compound & theory & remark & low-frequency dielectric constant \\
\hline
non-crystalline Nb$_{0.68}$Ti$_{0.17}$Si$_{0.11}$Ge$_{0.04}$O$_{2.34}$ & ML-DFT (r2SCAN) & a learned potential made the glass & 20.0 \\
non-crystalline zirconium barium aluminum oxynitride (Ba/(Zr+Ba+Al) = 0.12, Al/(Zr+Ba+Al) = 0.08, N/(N+O) = 0.42) & ML-DFT (r2SCAN) & a learned potential made the glass & 24.3 \\
non-crystalline La$_{0.41}$Si$_{0.23}$Nb$_{0.22}$Al$_{0.14}$O$_{1.84}$ & ML-DFT (r2SCAN) & a learned potential made the glass & 16.6 \\
amorphous Si62Al25B13 oxide & ML-DFT (r2SCAN) & a learned potential made the glass & 4.38 \\
non-crystalline Ti$_{0.58}$B$_{0.25}$Y$_{0.17}$O$_{1.79}$ & ML-DFT (r2SCAN) & a learned potential made the glass & 19.8 \\
amorphous Te90N10 oxynitride with 85% N & ML-DFT (r2SCAN) & a learned potential made the glass & 19.4 \\
non-crystalline silicon calcium boron aluminum oxynitride (Ca/(Si+Ca+B+Al) = 0.25, B/(Si+Ca+B+Al) = 0.11, Al/(Si+Ca+B+Al) = 0.05, N/(N+O) = 0.46) & ML-DFT (r2SCAN) & a learned potential made the glass & 8.6 \\
non-crystalline Ge$_{0.06}$Si$_{0.84}$Te$_{0.1}$ & ML-DFT (r2SCAN) & a learned potential made the glass & 15.0 \\
amorphous Sn42Zn42Co16 oxide & ML-DFT (r2SCAN) & a learned potential made the glass & 14.5 \\
non-crystalline Ti$_{0.77}$Pb$_{0.23}$O$_{1.77}$ & ML-DFT (r2SCAN) & a learned potential made the glass & 31.1 \\
non-crystalline zirconium hafnium oxynitride (Hf/(Zr+Hf) = 0.33, N/(N+O) = 0.31) & ML-DFT (r2SCAN) & a learned potential made the glass & 26.4 \\
non-crystalline Te$_{0.52}$Nb$_{0.3}$Ge$_{0.14}$Bi$_{0.04}$O$_{2.13}$ & ML-DFT (r2SCAN) & a learned potential made the glass & 21.7 \\
amorphous Sb54S28Te18 & ML-DFT (r2SCAN) & a learned potential made the glass & 36.2 \\
non-crystalline Zr$_{0.46}$Te$_{0.16}$Se$_{0.38}$ & ML-DFT (r2SCAN) & a learned potential made the glass & 20.5 \\
amorphous Si76Zr24 oxynitride with 64% N & ML-DFT (r2SCAN) & a learned potential made the glass & 11.0 \\
non-crystalline In$_{0.04}$Ge$_{0.5}$Te$_{0.17}$Se$_{0.29}$ & ML-DFT (r2SCAN) & a learned potential made the glass & 26.4 \\
amorphous Sc92Hf8 oxide & ML-DFT (r2SCAN) & a learned potential made the glass & 20.6 \\
non-crystalline Te$_{0.65}$Ti$_{0.35}$O$_{2}$ & ML-DFT (r2SCAN) & a learned potential made the glass & 24.1 \\
non-crystalline Bi$_{0.59}$Sb$_{0.41}$ & ML-DFT (r2SCAN) & a learned potential made the glass & 37.2 \\
non-crystalline Ti$_{0.56}$Sr$_{0.35}$Zr$_{0.09}$O$_{1.65}$ & ML-DFT (r2SCAN) & a learned potential made the glass & 19.3 \\
amorphous Ge24Te53Se19Si4 & ML-DFT (r2SCAN) & a learned potential made the glass & 18.0 \\
non-crystalline Sn$_{0.83}$Ga$_{0.04}$N$_{0.06}$H$_{0.07}$ (2.167 g/cc) & ML-DFT (r2SCAN) & a learned potential made the glass & 22.9 \\
non-crystalline Si$_{0.79}$Li$_{0.15}$B$_{0.06}$O$_{1.75}$ & ML-DFT (r2SCAN) & a learned potential made the glass & 4.46 \\
non-crystalline silicon calcium oxynitride (Ca/(Si+Ca) = 0.47, N/(N+O) = 0.2) & ML-DFT (r2SCAN) & a learned potential made the glass & 9.8 \\